Please note that all values here are machine-learned estimates of the indicated method's results, not actual calculations or measurements. Some random noise has been added.

For the neutral binding energy (referenced to the two isolated neutral defects, positive if pairing is favoured) for S occupying one O site adjacent to a single Hf atom replacing Al in α-Al2O3, the ML-HSE06 value is -0.15 eV.
Applied to the nearest-neighbour configuration of one N atom in place of a host C atom and P substituting for Si in SiC (P63mc) (remark: all defects neutral), ML-HSE06 gives the pair binding energy as 1.4 eV.
The ML-HSE06 prediction for the pair binding energy (energy of the isolated neutral defects minus that of the neutral pair) of one C atom in place of a host W atom next to Sn on the W sublattice in bulk 2H-WSe2 is 0.8 eV.
The predicted bulk-to-interface transfer energy (dopant energy at the best interface site minus that in the semiconductor) for the C-on-Si substitution at the YH2 (relaxed from COD 9009050)/Si(001) interface (remark: an idealized interface), using ML-r2SCAN, is -0.08 eV.
The predicted neutral-pair binding energy (positive when the pair is more stable than its separate neutral parts) for the Se-on-O substitution adjacent to N at a site normally held by O in Sc2O3, using ML-HSE06, is about -0.3 eV.
The interface segregation energy (lowest-energy interface site minus semiconductor bulk site) for an extra Pd atom between lattice sites located at the Ge(111)/TaNi2 (relaxed from COD 1522278) boundary (remark: an idealized interface), according to ML-r2SCAN, is -1.6 eV.
The ML-r2SCAN+rVV10 functional places the relaxed separation energy per unit area for an overlayer of Ir(111) on rutile-type OsO2(110) with 11.6 B atoms per square nanometre at the buried interface (remark: this method has passed no lab check, and failed one on pairs that react) at about 3.6 J/m².
In the case of Zr occupying one Ge site and one Cd atom in place of a host Si atom side by side in SiGe, the pair binding strength (energy by which the neutral pair lies below its separate neutral constituents) from ML-HSE06 is 1.3 eV.
Based on ML-r2SCAN+rVV10, the impurity-modified work of separation for CeO2(111) (fluorite structure) covered first with Al at 1.11 monolayer coverage and then with In(101) (remark: this method failed a lab check: a work of adhesion's change between two substrates) is estimated at 1.3 J/m².
ML-r2SCAN+rVV10 | Cu(111)/La2SiO5(100) (X1 oxyorthosilicate structure) with 4.8 B atoms per square nanometre between film and substrate (remark: this method failed a lab check: a work of adhesion's change between two substrates) | work of adhesion (energy per area to part the interface into relaxed surfaces, leaving the impurity where the energy is lower) | 1.4 J/m²
Evaluating the relaxed work of separation for Ir(001) deposited over 0.62 ML of F on Co2Si-type Ni2Si(210) (remark: this method has passed no lab check, and failed one on pairs that react) with ML-r2SCAN+rVV10 gives 1.5 J/m².
Evaluating the interfacial work of separation (both surfaces relaxed, impurity retained by the one that binds it more strongly) for Au(001) deposited over 1.0e15 atoms/cm² of Cl on TaB(101) (CrB structure) (remark: not checked against measurements) with ML-r2SCAN gives 0.33 J/m2.
With ML-HSE06, the neutral binding energy (referenced to the two isolated neutral defects, positive if pairing is favoured) for orthorhombic Si2N2O containing the Ge_Si substitutional defect and an interstitial Ni atom as nearest neighbours is about 0.97 eV.
Next is an interface between amorphous HfO2 and Si(001) containing one vanadium atom in an interstitial position (remark: an idealized interface; a learned potential made the glass), where ML-r2SCAN puts the dopant segregation energy (positive if the dopant prefers the semiconductor interior to every interface site) at 0.2 eV.
If you need the solute segregation energy (energy with the dopant at its preferred interface site less that with it in the semiconductor) for the Te-on-Si substitution located at the Si3Ge(001)/amorphous Y2Zr2O7 boundary (remark: an idealized interface; a learned potential made the glass), ML-r2SCAN gives -1.4 eV.
The entry for the Cu(001)/CoSi(110) (FeSi structure) junction incorporating Cl at an areal density of 12.9 nm^-2 (remark: this method has passed no lab check, and failed one on pairs that react) records the ML-r2SCAN+rVV10 work of separation (relaxed separated slabs minus the joined interface, per unit area, with the impurity on its preferred side) as about 2.0 J/m2.
